Approximate values: calculated results with some random noise added.

For reference, the approximate HSE06 2D migration barrier in the (0 0 1) plane for Wᵢ diffusion in wurtzite aluminum nitride (2+ charge state, unpaired electrons: 2) is 1.61 eV.
The barrier to migration in the [0 0 1] direction that approximate r²SCAN assigns to Pᵢ diffusion in rutile tin dioxide (5+ charge state) (remark: r2SCAN's barrier changed by +0.60 eV from the smaller supercell to the larger, so it may not be converged in the cell's size) is about 1.32 eV.
Approximate HSE06 | Si on Ga's site next to a vacancy of Ga in zinc-blende GaAs (F-43m) (remark: v_Ga can rearrange into a lower defect) | E_b (> 0 is attractive) for neutral defects | about 2.50 eV
If approximate HSE06+SOC is used for an InAlP (In content 87.5%)/InAlAs (In content 31.25%) heterostructure, strained to In₀.₃₇₅Ga₀.₆₂₅As (001), the resulting electron barrier from the first layer into the second layer is 0.38 eV.
The approximate r²SCAN impurity-vacancy binding energy (positive for attraction) for V(Ag)-mediated Al(Ag) diffusion in fcc silver is about 0.11 eV.
The approximate HSE06 functional places the E_b (> 0 is attractive) for n-type limit, E_F = E_c for a pair made of substitutional S on the C site and an interstitial N atom in 4H-silicon carbide (remark: N_i can rearrange into a lower defect) at 0.9 eV.
The approximate r²SCAN number for the 2D migration barrier in the (0 0 1) plane of Zrᵢ diffusion in wurtzite gallium nitride (4+ charge state) (remark: In r2SCAN a form with the displaced host atom further from the guest, or the host further rearranged, lies up to 0.2 eV below the lowest compact form) is about 1.9 eV.
This section concerns V(Hf)-mediated W(Hf) diffusion in polar orthorhombic hafnium oxide (2- charge state), whose upper bound to the energy barrier for migration in three dimensions in approximate r²SCAN is 4.19 eV.
For reference, the approximate r2SCAN+rVV10 with HSE06 band edges hole barrier from the film into the substrate for an orthorhombic LaCrO₃(001)/SiC(110) [F4̄3m] heterostructure is about -1.57 eV.
